Q: What does ML-r2SCAN give for crystalline ScBaN2 on amorphous HfO2 (remark: a learned potential made the glass; this method failed a lab check)?
A: The effective metal work function is 3.6 eV.